A fitted model's guesses for possibly hypothetical materials (not calculations).

| Formula | Space group | Functional | Result |
|---|---|---|---|
| orthorhombic CdMg13Se6S5O3 | Pbcm | ML-r2SCAN | ε_inf 5.1 |
| Rb3TbF6 | I4/mmm | ML-r2SCAN | ε_inf 1.9 |
| monoclinic Si2H10F10N2Np2 | Cc | ML-HSE06 | ε_inf 2.4 |
| monoclinic SnTl3F7 | Cm | ML-r2SCAN | ε_inf 3.1 |
| orthorhombic AgLaCaS3 | Pnma | ML-r2SCAN and r2SCAN+rVV10 | ε_inf 6.3 |
| triclinic Ni3CoTl8Pu12S12O36 | P-1 | ML-HSE06 | ε_inf 5.0 |
| RbPbF3 | Pm-3m | ML-r2SCAN+U and HSE06 | ε_inf 2.6 |
| cubic PdRb2H6 | Fm-3m | ML-r2SCAN | ε_inf 2.7 |
| cubic Mg15SrC8 | F-43m | ML-r2SCAN | ε_inf 9 |
| rhombohedral silver indium oxide | R-3m | ML-r2SCAN | r2SCAN electronic dielectric constant 5.1 |
| rhombohedral K2PNO6 | R3c | ML-HSE06 | ε_inf 2.2 |
| orthorhombic CdCaSiS4 | Ama2 | ML-r2SCAN | ε_inf 5.0 |
| alpha-Gd2NCl3 | - | ML-r2SCAN and HSE06 | ε_inf 4.0 |
| cubic Ho2ZnSe4 | Fd-3m | ML-HSE06 | ε_inf 6.3 |
| monoclinic zinc tungstate | Pm | ML-r2SCAN | ε_inf 4.8 |
| tetragonal ScInPbO2S | P4/nmm | ML-r2SCAN | r2SCAN electronic dielectric constant 8 |
| rhombohedral Zr2ScNaS6 | R3 | ML-r2SCAN and r2SCAN+rVV10 | ε_inf 7.1 |
| triclinic Zn3Al3Sc3Se8S4 | P-1 | ML-r2SCAN and r2SCAN+rVV10 | ε_inf 6.4 |
| hexagonal Mg3Te2F2 | P63/m | ML-HSE06 | ε_inf 4.7 |
| hexagonal InB3Se4 | P63mc | ML-HSE06 | ε_inf 7.1 |
| trigonal Pt3As2S8 | P-3m1 | ML-HSE06 | ε_inf 6.2 |
| orthorhombic ZnLa2S4 | Pnma | ML-HSE06 | ε_inf 5.2 |
| tetragonal strontium fluoride | P42/mnm | ML-r2SCAN | r2SCAN electronic dielectric constant 2.0 |
| Li24CoNb7O28 | P1 | ML-r2SCAN | ε_inf 4.5 |